crystal  method  remark  conduction band offset of NaSbO3 with respect to NaTaO3 [eV]
NaTaO3/NaSbO3 interface, pseudomorphic on AgNbO3(001)  an ML model of a dielectric-dependent hybrid+SOC  this method failed a lab check  -1.60